# Output of a DFT surrogate

Ta4CoSi [Cmmm] / ML-r²SCAN / formation energy from the elements: -0.30 eV/atom
V5Cu4Ni6Sb5 [No. 123] / ML-r²SCAN / formation energy from the elements: -0.14 eV/atom
Y3Fe8Au [No. 160] / ML-r²SCAN / formation energy from the elements: -0.03 eV/atom
Zr2OS [P63/mmc] / ML-r²SCAN / formation energy from the elements: -2.14 eV/atom
SrRh4Ga6 [No. 137] / ML-r²SCAN / formation energy from the elements: -0.66 eV/atom
Ge2MoOsRu4Rh4 [No. 12] / ML-r²SCAN / formation energy from the elements: -0.14 eV/atom
CaY3W4 [No. 123] / ML-r²SCAN / formation energy from the elements: 0.22 eV/atom
Sm3InS6 [Cmc21] / ML-r²SCAN / formation energy from the elements: -2.00 eV/atom